These calculated values have been blurred a little, so none is exact

- alpha-Al2O3 (space group R-3c), Zn substituting for Al and C substituting for O side by side: approximate HSE06 (remark: C_O–Zn_Al(+3) has rearranged away from the named sites) +3/+2 ionization level above the VBM 2.83 eV
- polar orthorhombic HfO2, Sc at a Hf site beside Al substituting for Hf: approximate HSE06 (remark: the host may rearrange around Al_Hf–Sc_Hf(0)) thermodynamic charge transition level (0/-2) from the valence band 1.55 eV
- wurtzite AlN (space group P63mc), interstitial N in the first coordination shell of the Ga-on-Al substitution: approximate HSE06 ε(+3/+2) referenced to the valence band edge -0.11 eV
- Hf0.5Zr0.5O2 in hafnia's polar orthorhombic form, with Hf and Zr in alternate (001) planes, La_Zr substitution beside a carbon atom occupying an oxygen site: approximate HSE06 (remark: the host may rearrange around C_O–La_Zr(+5); C_O–La_Zr(+5) may not be converged; the host may rearrange around C_O–La_Zr(+3)) thermodynamic charge transition level (+5/+3) from the valence band 2.98 eV
- wurtzite GaN (space group P63mc), C on the N sublattice as a nearest neighbour of the Si_Ga substitutional defect: approximate HSE06 E(+1/0) − E_VBM -0.01 eV
- bixbyite In2O3 (space group Ia-3), W_In-V_In complex: approximate HSE06 (remark: the host may rearrange around W_In–v_In(+3)) transition level above valence band (+3/0) 1.13 eV
- silicon, Co_i interstitial: approximate HSE06 ε(+1/0) − E_V 1.19 eV
- InGaZnO4 (space group P2/m), complex of Li at a site normally held by Zn and Li on the Zn sublattice at nearest-neighbour separation, an ordered alloy: approximate HSE06 (remark: the host may rearrange around Li_Zn–Li_Zn(0)) transition level above valence band (0/-1) 0.75 eV
- α-SnO (space group P4/nmm), Na on Sn's site next to a vacancy of O: approximate HSE06 (remark: at or just beyond a band edge in HSE06) ε(+1/-1) − E_V 0.29 eV
- β-Ga2O3, S_O substitutional defect directly beside C occupying one O site: approximate HSE06 (remark: C_O–S_O(+6) may not be converged; C_O–S_O(+4) may not be converged; the host may rearrange around C_O–S_O(+4); the host may rearrange around C_O–S_O(+6)) position of the +6/+4 level above the VBM 1.22 eV
- bulk hexagonal BN, nearest-neighbour pair of Si at a site normally held by B and Si at a site normally held by B: approximate HSE06 thermodynamic charge transition level (+1/0) from the valence band 3.26 eV
- sinoite (Si2N2O), Al on the Si site: approximate HSE06 transition level above valence band (0/-1) 0.58 eV